Ba2AgIn in P4/mmm, #123 / ML-DFT (r2SCAN) / intraband plasma frequency 3.65 eV
Ca2Zn3Sn6 in Cmcm, #63 / ML-DFT (r2SCAN) / intraband plasma frequency 3.37 eV
Ca3Al2 in C2/c / ML-DFT (r2SCAN) / intraband plasma frequency 2.55 eV
Ba2Pd6BAs in R-3m, #166 / ML-DFT (r2SCAN) / intraband plasma frequency 2.26 eV